Learned estimates of DFT results for known or invented materials (not simulated directly).

Formula; Symmetry; Case; Theory; Remark; Result
Rb2CuCl3; R-3; -; ML-r2SCAN+rVV10; -; energy of formation -1.71 eV per atom
Ba4SrFeW2O12; C2/m, #12; -; ML-r2SCAN+U; -; shear modulus 48.4 GPa
kieserite-type MnSeO4·H2O; -; substitutional nitrogen on the oxygen site; ML-r2SCAN with HSE06 band edges; further charges may be stable; transition level above valence band (0/-1) 1.78 eV
YGa3N4; Cm, #8; yttrium vacancy migration, ion charge: 3, path: the easiest; ML-HSE06 on a learned potential's paths; -; migration barrier 1.02 eV
ZrSc10Ga2Pd4Rh; P1; -; ML-r2SCAN; -; plasma frequency 1.88 eV
Si0.03125Ge0.96875/Si0.15625Ge0.84375 on Si(001); -; -; ML-HSE06 with spin–orbit coupling; this method failed a lab check; electron barrier from the first layer into the second -0.06 eV
amorphous Ge15Se71K14; -; -; ML-r2SCAN with HSE06's shift; "a learned potential made the glass; this method failed a lab check"; predicted Tauc gap 1.73 eV
Ca2CdSe3; Cc, #9; -; ML-r2SCAN; -; mean linear thermal expansion at 300 K 4.6 ppm/K